Surrogate-model predictions (not simulated directly).

Compound	Space group	Theory	Result
Ca3Pb2Ti6MnO18	P3m1	ML-DFT (r2SCAN)	average volume per atom 12.2 Å³/atom
GaCa$_{3}$P$_{3}$	P6$_{3}$/m	ML-DFT (r2SCAN)	intensity of the strongest IR band 1294 km/mol
In6CuTeIr3Pt4	P4/mmm	ML-DFT (r2SCAN)	real relative permittivity (n² − k²) at 633 nm -2.8
BiMg$_{3}$As$_{2}$P	Pnma	ML-DFT (r2SCAN)	E$_{CB2}$ − E$_{CB1}$ 0.02 eV